# Surrogate-model predictions for real and hypothetical materials

Within ML-r2SCAN with HSE06 band edges, Dy replacing Mg in orthorhombic Mg3MoN4 in #31 (remark: further charges may be stable; 4f levels left out) is found to have a (+/0) defect level above the top of the valence band of 3.37 eV.
Zn replacing Cu in emplectite (BiCuS2) was studied in ML-r2SCAN+rVV10 with HSE06 band edges (remark: further charges may be stable), where its (+/0) defect level above the top of the valence band equals 1.30 eV.
Interstitial O in monoclinic Lu2O3 (lutetia) in #12 was studied in ML-DD-RSH-CAM (remark: further charges may be stable), where its (+/0) defect level above the top of the valence band equals 1.39 eV.
Within ML-HSE06, Hf replacing Ga in cubic GaP (gallium(III) phosphide) in #216 (remark: further charges may be stable) is found to have a (+/0) defect level above the top of the valence band of 1.84 eV.